Machine-learning estimates, not calculations

When substitutional aluminum on the gallium sublattice paired with a silicon atom occupying an arsenic site in zinc-blende GaAs is calculated with estimated HSE06, the binding energy in the neutral charge state is -0.09 eV.
When Mn at an interstitial site next to substitutional Y on the Al site in wurtzite AlN is calculated with ML-estimated HSE06 (remark: shallow levels aren't counted), the transition level below conduction band (0/-1) is 0.25 eV.
When the V_O defect paired with Hf at an interstitial site at nearest-neighbour distance in HfO2 (space group Pca21) is calculated with ML-estimated HSE06 (remark: shallow levels aren't counted), the ε(+4/+3) referenced to the valence band edge is 3.5 eV.
We ran ML-HSE06 hybrid DFT on a defect pair of C at an interstitial site and a substitutional vanadium dopant in Si and found that its binding energy (positive if they attract) (vanadium_Si(0) + C_i(0) → vanadium_Si–C_i(0)) is 1.31 eV.
When the Al_Ga-B_Ga complex in beta-Ga2O3 (space group C2/m) is calculated with ML-HSE06, the fixed-charge binding energy for Al_Ga(0) + B_Ga(+1) → Al_Ga–B_Ga(+1) is 0.04 eV.
We ran estimated HSE06 on Nb on Zn's site next to interstitial Li in wurtzite ZnO (remark: shallow levels aren't counted) and found that its depth of the +3/+2 level below the CBM is 0.99 eV.
When the +2 state of the Ru_Si-V_Si pair in 4H-SiC is calculated with ML-r2SCAN, the migration barrier is 5.72 eV.
We ran estimated HSE06 on B in interstitial configuration in charge state +1 in fluorite CaF2 and found that its kinetic barrier to long-range diffusion is 1 eV.